Estimates, from a fitted model

ML-estimated compression modulus [gigapascals]
Y6CdGa2S13 | 74
Co0.8Mn0.2Cr2O4 | 206
Na2CoF4 | 57
BaTb2O4 | 119
S3SbY3 | 63
Ce0.8Sm0.2 | 24.3
GeRh3 | 240
Sr0.9Ba0.1TiO3 (space group Pm-3m) | 170
KNbGeO5 (space group Pna21) | 74
K2ZnC2O6 | 50.1
ZnH4WO6 | 40.3
KEuO2 (space group R-3m) | 80
KCdNi2F7 | 73
Mn(BrO3)2 | 21.5
H3V2Y | 108
TlCrNi | 97